compound, theory, remark, result
KMgH3(110)/Ca2Ta2O7(110) heterostructure, ML-r2SCAN+rVV10 with HSE06 band edges, -, Ev(KMgH3) - Ev(Ca2Ta2O7) 0.26 eV
R-3m RbLuO2(0001) on P21/c La2SiO5(010), ML-r2SCAN+rVV10 with HSE06 band edges, -, Ev(RbLuO2) - Ev(La2SiO5) 4.17 eV
P-3m1 Cs2PtC2(10-10) on Pnma NaMgF3(010), ML-r2SCAN+rVV10 with HSE06 band edges, -, Ev(Cs2PtC2) - Ev(NaMgF3) 6.76 eV
Sr2Ta2O7(010)/BaNiO3(11-20) heterostructure, ML-r2SCAN+rVV10 with HSE06 band edges, -, Ev(Sr2Ta2O7) - Ev(BaNiO3) -0.22 eV
R-3m RbDyO2(0001) on P-3m1 TiS2(0001), ML-r2SCAN+rVV10 with HSE06 band edges, 4f levels left out, Ev(RbDyO2) - Ev(TiS2) -0.21 eV
P63mc CdBr2(0001) [4H polytype] on R-3m SrUO4(01-12), ML-r2SCAN+rVV10 with HSE06 band edges, -, Ev(CdBr2) - Ev(SrUO4) -1.03 eV
cubic C(100)/CaAl4O7(11-1) heterostructure, ML-r2SCAN+rVV10 with HSE06 band edges, -, Ev(C) - Ev(CaAl4O7) 2.00 eV
trigonal La2O3(0001)/monoclinic Ga2O3(100) heterostructure, ML-r2SCAN+rVV10 with HSE06 band edges, -, Ev(La2O3) - Ev(Ga2O3) 0.76 eV
AgInO2(01-12)/Cu3VS4(110) heterostructure, ML-r2SCAN+rVV10 with HSE06 band edges, -, Ev(AgInO2) - Ev(Cu3VS4) -0.82 eV
GaSe(0001) (P63/mmc)/LaCuO2(01-12) heterostructure, ML-r2SCAN+rVV10 with HSE06 band edges, -, Ev(GaSe) - Ev(LaCuO2) -0.02 eV
Sc2Si2O7(110)/MgTiO3(0001) heterostructure, ML-r2SCAN+rVV10 with HSE06 band edges, -, Ev(Sc2Si2O7) - Ev(MgTiO3) -0.19 eV
Pmc21 AlInN2(010) [wurtzite (10-10)] on Pm-3m KMgH3(100), ML-r2SCAN+rVV10 with HSE06 band edges, -, Ev(AlInN2) - Ev(KMgH3) 0.52 eV
Na2Te(110)/cubic CuI(110) heterostructure, ML-r2SCAN+rVV10 with HSE06 band edges, -, Ev(Na2Te) - Ev(CuI) -0.75 eV
BaMg2Sb2(0001)/RhF3(10-14) heterostructure, ML-r2SCAN+rVV10 with HSE06 band edges, -, Ev(BaMg2Sb2) - Ev(RhF3) 1.63 eV
tetragonal GeO2(100)/MgV2O6(001) heterostructure, ML-r2SCAN+rVV10 with HSE06 band edges, -, Ev(GeO2) - Ev(MgV2O6) -0.27 eV
SrCaGe(100)/AlInAs2(001) [zincblende (100)] heterostructure, ML-r2SCAN+rVV10 with HSE06 band edges, -, Ev(SrCaGe) - Ev(AlInAs2) 0.55 eV
LaSF(001)/InI(010) heterostructure, ML-r2SCAN+rVV10 with HSE06 band edges, -, Ev(LaSF) - Ev(InI) -2.14 eV
RuP2(010)/ZnTe(110) heterostructure, ML-r2SCAN+rVV10 with HSE06 band edges, -, Ev(RuP2) - Ev(ZnTe) -0.29 eV
RbDyS2(0001)/monoclinic HfZrO4(10-2) [ferroelectric hafnia (210)] heterostructure, ML-r2SCAN+rVV10 with HSE06 band edges, 4f levels left out, Ev(RbDyS2) - Ev(HfZrO4) 4.83 eV
cubic C(100)/Ta3N5(001) heterostructure, ML-r2SCAN+rVV10 with HSE06 band edges, -, Ev(C) - Ev(Ta3N5) 0.86 eV
4H SiC(10-10)/NaI(100) heterostructure, ML-r2SCAN+rVV10 with HSE06 band edges, -, Ev(SiC) - Ev(NaI) 0.57 eV
"HfSiO4(100)/SiB3(100) heterostructure, lattice match 2", ML-r2SCAN+rVV10 with HSE06 band edges, -, Ev(HfSiO4) - Ev(SiB3) -3.90 eV
Fm-3m Ar(111) on P42/mnm MgSb2O6(100), ML-r2SCAN+rVV10 with HSE06 band edges, -, Ev(Ar) - Ev(MgSb2O6) -1.61 eV
InGaO3(11-20)/Bi2O3(010) heterostructure, ML-r2SCAN+rVV10 with HSE06 band edges, -, Ev(InGaO3) - Ev(Bi2O3) -1.29 eV